Surrogate-model predictions for real and hypothetical materials:

La2Y2Zn2AgPd (F-43m, cubic) was studied in ML-DFT-r2SCAN, where its plasma frequency equals 3.7 eV. Within ML-DFT-r2SCAN, Tc in Ru at 450 K is found to have a segregation free energy at grain boundaries (ΔF_seg) of -0.1 eV. Within ML-DFT-HSE06, W on Be's site in Be2GeSiAs4 (I-4) (remark: further charges may be stable) is found to have a (-1/0) CTL above the VBM of 1.3 eV. La2Co4GaAl (P-3m1, trigonal) was studied in ML-DFT-r2SCAN, where its plasma frequency equals 3.5 eV. Within ML-DFT-r2SCAN, Y4Bi4SbAs7O32 (P21/c, monoclinic) is found to have an electronic dielectric constant of 3.9. Within ML-HSE06 + SOC, an InAsP (P content 25%)/In0.1875Al0.8125As0.4375Sb0.5625 heterostructure, strained to InAs0.5P0.5 (001) (remark: this method failed a lab check) is found to have a VBO (InAs0.75P0.25 − In0.1875Al0.8125As0.4375Sb0.5625) of -0.2 eV. Within ML-r2SCAN+rVV10, LiMg4N3 (R-3m, rhombohedral) is found to have a bulk modulus K of 101 GPa. melt-quenched amorphous Zr0.66Nb0.28Al0.06O2.11 was studied in ML-r2SCAN with HSE06's shift (remark: a learned potential made the glass; this method failed a lab check), where its estimated Tauc bandgap Eg equals 4.4 eV. cubic Ag(111) on top of orthorhombic BaCu2Se2(100) was studied in ML-r2SCAN+rVV10 with HSE06 band edges (remark: this method failed a lab check), where its Schottky barrier height for electrons equals 1.0 eV. a-Co0.72Ta0.14Zr0.14 was studied in ML-DFT-r2SCAN (remark: a learned potential made the glass), where its mass per unit volume equals 10.1 g/cc. melt-quenched amorphous SnGaInOx (Sn:Ga:In = 57:34:9) was studied in ML-r2SCAN+rVV10 (remark: a learned potential made the glass), where its E-modulus equals 129 GPa. Within ML-DFT-r2SCAN, BaWO3 (Pbca, orthorhombic) is found to have a bulk modulus K of 156 GPa.